orthorhombic Hg2PoTe (space group Pbam) | ML-r²SCAN+rVV10 (remark: without LO-TO splitting) | highest Γ-point phonon frequency 153 cm^-1